ML estimates for known or invented materials (not calculations)

With ML-r2SCAN, we obtain for a largely disordered Al3Pb/a-Al2O3 gate stack, with 2 O/nm² at the interface (remark: a learned potential made the glass; this method failed a lab check) an effective work function of 3.56 eV.
Calculations on a largely disordered BeIr/a-HfO2 gate stack, with 2 O/nm² at the interface with ML-r2SCAN (remark: a learned potential made the glass; this method failed a lab check) yield an effective work function of 4.45 eV.
With ML-r2SCAN, we obtain for a crystalline W3Ni/a-Al2O3 gate stack, with 2 O/nm² at the interface (remark: a learned potential made the glass; this method failed a lab check) an effective work function of 4.39 eV.
With ML-r2SCAN, we obtain for a crystalline AlV/a-HfO2 gate stack (remark: a learned potential made the glass; this method failed a lab check) an effective work function of 3.71 eV.
Calculations on a CuGa/a-ZrO2 gate stack with ML-r2SCAN (remark: a learned potential made the glass; this method failed a lab check) yield an effective work function of 4.02 eV.
Calculations on a crystalline HfTi/a-HfO2 gate stack with ML-r2SCAN (remark: a learned potential made the glass; this method failed a lab check) yield an effective work function of 3.59 eV.
Calculations on a SrCu/a-HfO2 gate stack, with 7 O/nm² at the interface with ML-r2SCAN (remark: a learned potential made the glass; this method failed a lab check) yield an effective work function of 3.54 eV.
Calculations on PtRe on amorphous ZrO2 with ML-r2SCAN (remark: a learned potential made the glass; this method failed a lab check) yield an effective work function of 4.63 eV.
Calculations on largely disordered Zn on amorphous HfO2 with ML-r2SCAN (remark: a learned potential made the glass; this method failed a lab check) yield an effective work function of 3.90 eV.
With ML-r2SCAN, we obtain for a crystalline MoTi/a-Al2O3 gate stack, with 4.5 O/nm² at the interface (remark: a learned potential made the glass; this method failed a lab check) an effective work function of 4.09 eV.
With ML-r2SCAN, we obtain for a Mn/a-SiO2 gate stack (remark: a learned potential made the glass; this method failed a lab check) an effective work function of 4.25 eV.
With ML-r2SCAN, we obtain for a CaZr/a-HfO2 gate stack, with 2 O/nm² at the interface (remark: a learned potential made the glass; this method failed a lab check) an effective work function of 3.31 eV.
Calculations on ZnGe on amorphous Al2O3 with ML-r2SCAN (remark: a learned potential made the glass; this method failed a lab check) yield an effective work function of 4.05 eV.
With ML-r2SCAN, we obtain for a Pb3Sn/a-Al2O3 gate stack (remark: a learned potential made the glass; this method failed a lab check) an effective work function of 4.14 eV.
With ML-r2SCAN, we obtain for a HfAl/a-HfO2 gate stack (remark: a learned potential made the glass; this method failed a lab check) an effective work function of 3.59 eV.
Calculations on a crystalline HfMoC2/a-SiO2 gate stack with ML-r2SCAN (remark: a learned potential made the glass; this method failed a lab check) yield an effective work function of 3.94 eV.
Calculations on a crystalline WZrN2/a-ZrO2 gate stack, with 2 O/nm² at the interface with ML-r2SCAN (remark: a learned potential made the glass; this method failed a lab check) yield an effective work function of 3.80 eV.
With ML-r2SCAN, we obtain for ReZr on amorphous SiO2 (remark: a learned potential made the glass; this method failed a lab check) an effective work function of 3.60 eV.
Calculations on crystalline MoV on amorphous ZrO2 with ML-r2SCAN (remark: a learned potential made the glass; this method failed a lab check) yield an effective work function of 3.79 eV.
With ML-r2SCAN, we obtain for an Al3Lu/a-ZrO2 gate stack, with 7 O/nm² at the interface (remark: a learned potential made the glass; this method failed a lab check) an effective work function of 3.55 eV.
With ML-r2SCAN, we obtain for a crystalline Hf3YN4/a-HfSiO4 gate stack (remark: a learned potential made the glass; this method failed a lab check) an effective work function of 4.51 eV.
Calculations on a largely disordered AlCd/a-HfSiO4 gate stack, with 4.5 O/nm² at the interface with ML-r2SCAN (remark: a learned potential made the glass; this method failed a lab check) yield an effective work function of 4.05 eV.
With ML-r2SCAN, we obtain for AgW on amorphous Al2O3 (remark: a learned potential made the glass; this method failed a lab check) an effective work function of 3.98 eV.
Calculations on a HfBe/a-HfO2 gate stack with ML-r2SCAN (remark: a learned potential made the glass; this method failed a lab check) yield an effective work function of 3.54 eV.